Machine-learning estimates, not calculations

monoclinic HfO2 [P21/c], Nb on Hf's site next to Ti on Hf's site | estimated HSE06 (remark: shallow levels aren't counted) | -1/-2 level, VBM-referenced 4.77 eV
4H-SiC, substitutional chlorine on the carbon sublattice beside beryllium substituting for carbon | ML-estimated HSE06 (remark: shallow levels aren't counted) | +1/0 level relative to the VBM 2.54 eV
alpha-Al2O3 [R-3c], N on O's site next to Nb on Al's site | ML-predicted HSE06 (remark: shallow levels aren't counted) | 0/-1 level relative to the VBM 6 eV
β-Ga2O3, complex of Cl at an interstitial site and the Ca-on-Ga substitution at nearest-neighbour separation | ML-HSE06 | binding energy evaluated at the conduction band's bottom 0.28 eV
ZB GaAs, nearest-neighbour pair of a single C interstitial and F on the As sublattice | ML-HSE06 | binding energy associated with F_As(+1) + C_i(0) → F_As–C_i(+1) 1.94 eV
SiO2, +3 state of mobile interstitial Cr, α-quartz | ML-estimated HSE06 | migration barrier 0.5 eV
monoclinic ZrO2 [P21/c], nearest-neighbor pair of Sr at a Zr site and Na on the Zr site | estimated HSE06 | binding energy (attraction positive) for Na_Zr(-3) + Sr_Zr(-2) → Na_Zr–Sr_Zr(-5) -0.88 eV